Estimates for ideal, clean interfaces

C2/m CoGe(100) on P63/mmc Hf(10-10) / ML-r2SCAN+rVV10 / interface separation energy 4.57 J/m²
film of P4/mmm NbIr (100) on C2/m Ni3Sn4 (001) / ML-r2SCAN+rVV10 / interface separation energy 3.82 J/m²
thallium (0001) on Mo-terminated dimolybdenum boride (001) / ML-r2SCAN+rVV10 (remark: this method has passed no lab check, and failed one on pairs that react) / work of interfacial separation per unit area 2.08 J/m²
film of Fm-3m rubidium bromide (110) on R-3m KErTe2 (10-14) / ML-r2SCAN+rVV10 / interface separation energy 0.32 J/m²
film of Im-3m molybdenum (100) on I4/mcm Ir3Si (001) / ML-r2SCAN+rVV10 / interface separation energy 5.53 J/m²
film of Fm-3m lanthanum (111) on P63/mmc dihafnium sulfide (0001) / ML-r2SCAN+rVV10 / interface separation energy 2.68 J/m²
W(110) on TaN(10−11) (ε-TaN structure) / ML-r2SCAN+rVV10 (remark: this method has passed no lab check, and failed one on pairs that react) / work of interfacial separation per unit area 4.29 J/m²
film of P-3m1 silicon ditelluride (0001) on P63/mcm Zr5Al3C (10-10) / ML-r2SCAN+rVV10 / interface separation energy 2.25 J/m²
zinc (0001) on tungsten disilicide (101) / ML-r2SCAN+rVV10 (remark: this method has passed no lab check, and failed one on pairs that react) / work of interfacial separation per unit area 1.87 J/m²
film of P6222 tantalum digermanide (10-10) on Pm-3m PrCd (110) / ML-r2SCAN+rVV10 / interface separation energy 2.52 J/m²
film of P63/mcm pentatitanium trisilicide (10-10) on Cmcm CaTi2O4 (001) / ML-r2SCAN+rVV10 / interface separation energy 2.77 J/m²
film of P-3m1 platinum ditelluride (0001) on P6/mmm ThNi2 (10-11) / ML-r2SCAN+rVV10 / interface separation energy 1.64 J/m²
Pm-3m TbHg(100) on P63/mmc Zn(0001) / ML-r2SCAN+rVV10 / interface separation energy 2.06 J/m²
film of P42/mnm CoGa3 (001) on P4/nmm lanthanum fluorosulfide (001) / ML-r2SCAN+rVV10 (remark: this method failed a lab check: work of separation) / interface separation energy 1.15 J/m²
film of P4/nmm lanthanum copper oxysulfide (001) on Pa-3 ruthenium disulfide (100) / ML-r2SCAN+rVV10 / interface separation energy 1.34 J/m²
Pnma ZrPtGe(101) on R-3m RbDyO2(10-14) / ML-r2SCAN+rVV10 (remark: this method failed a lab check: work of separation) / interface separation energy 1.35 J/m²